These calculated values have been blurred a little, so none is exact.

Within approximate DFT (r2SCAN), the binding energy (positive if they attract) (Ga_Zn(+1) + N_O(+3) → Ga_Zn–N_O(+4)) for the gallium-nitrogen pair (GaZn–NO) in InGaZnO4 (P2/m, atomically ordered alloy) (remark: Ga_Zn–N_O(+4) may not be converged; the host may rearrange around N_O(+3); N_O(+3) may not be converged) comes to about -1.50 eV.
With approximate PBE0, the binding energy (positive if they attract) (Al_In(0) + Zn_In(+1) → Al_In–Zn_In(+1)) for the aluminum-zinc pair (AlIn–ZnIn) in bixbyite In2O3 (remark: the host may rearrange around Al_In–Zn_In(+1); the host may rearrange around Zn_In(+1)) is about 0.04 eV.
Approximate DFT (r2SCAN) | the gold-lithium pair (Au_Si–Li_i) in Si | binding energy (positive if they attract) (Au_Si(-1) + Li_i(+1) → Au_Si–Li_i(0)) | 0.74 eV
When the indium-beryllium pair (In_Ga–Be_i) in GaN is treated with approximate hybrid DFT (HSE06), the binding energy (positive if they attract) (In_Ga(0) + Be_i(+2) → In_Ga–Be_i(+2)) is about 0.51 eV.
Modelling the vacancy-fluorine pair (v_Ge–F_i) in Ge with approximate hybrid DFT (HSE06), one finds that the binding energy (positive if they attract) (v_Ge(0) + F_i(-1) → v_Ge–F_i(-1)) is about 1.11 eV.
The approximate hybrid DFT (HSE06) value of the binding energy (positive if they attract) (Fermi level at mid-gap) for the arsenic-vacancy pair (AsSi–VGe) in zincblende SiGe (atomically ordered alloy) (remark: As_Si–v_Ge(-1) can rearrange into a lower defect; v_Ge(-1) can rearrange into a lower defect) is 1.5 eV.
For Ca on Hf's site next to W on Hf's site in monoclinic HfO2 (P21/c), we find the approximate hybrid DFT (HSE06) binding energy (positive if they attract) (Ca_Hf(-2) + W_Hf(+1) → Ca_Hf–W_Hf(-1)) to be about 0.59 eV.
For the bismuth–vacancy pair (E center) (BiSi–VSi) in Si (remark: the host may rearrange around v_Si(-2)), approximate hybrid DFT (HSE06) gives the binding energy (positive if they attract) (Fermi level at the conduction band's bottom) as about 2.08 eV.
Q: What is the approximate hybrid DFT (HSE06) binding energy (positive if they attract) (Y_Zr(0) + Y_Zr(0) → Y_Zr–Y_Zr(0)) for Y on Zr's site next to Y on Zr's site in monoclinic ZrO2 (P21/c)? A: about 1.32 eV.
The approximate hybrid DFT (HSE06) binding energy (positive if they attract) (Fermi level at mid-gap) for the boron-lithium pair (BBe–LiBe) in wurtzite BeO (P6_3mc) is about 0.93 eV.
Turning to the aluminum-silicon pair (AlHf–SiHf) in HfZrO4 (Pc, atomically ordered alloy) (remark: the host may rearrange around Al_Hf–Si_Hf(+2); the host may rearrange around Al_Hf(+1)), the approximate DFT (r2SCAN) binding energy (positive if they attract) (Al_Hf(+1) + Si_Hf(+1) → Al_Hf–Si_Hf(+2)) amounts to about 0.52 eV.
Question: For N on O's site next to interstitial Li in wurtzite ZnO (P63mc), what is the binding energy (positive if they attract) (Fermi level at mid-gap) in approximate hybrid DFT (HSE06)? Answer: about 0.8 eV.
Method: approximate hybrid DFT (HSE06); property: binding energy (positive if they attract) (La_Hf(-1) + W_Hf(+1) → La_Hf–W_Hf(0)); structure: the lanthanum-tungsten pair (LaHf–WHf) in HfZrO4 (Pc, atomically ordered alloy); value: 0.2 eV.
Modelling As on Si's site next to As on Si's site in zinc-blende SiGe (F-43m, an ordered alloy) (remark: As_Si–As_Si(+2) can rearrange into a lower defect; As_Si–As_Si can rearrange into a lower defect) with approximate hybrid DFT (HSE06), one finds that the binding energy (positive if they attract) (Fermi level at mid-gap) is -0.2 eV.
